Machine-learning estimates, not calculations

surrogate HSE06 predicts that an extra Ni atom between lattice sites with the Sr_Hf substitutional defect as its nearest neighbour in monoclinic HfO2 (remark: shallow levels aren't counted) has a thermodynamic charge transition level (0/-1) from the valence band of 2.76 eV.
estimated HSE06 predicts that the Br_N-P_N pair in wurtzite GaN [P63mc] (remark: shallow levels aren't counted) has a position of the +2/0 level above the VBM of 2.87 eV.
ML-predicted HSE06 predicts that one N atom in an interstitial position in the first coordination shell of substitutional Al on the C site in 4H-SiC (remark: shallow levels aren't counted) has a position of the +2/+1 level above the VBM of 0.98 eV.
estimated HSE06 gives the nearest-neighbour configuration of C occupying one Si site and one Y atom in place of a host Si atom in β-Si3N4 (remark: shallow levels aren't counted) a location of ε(-2/-3) above the valence band edge of 4.72 eV.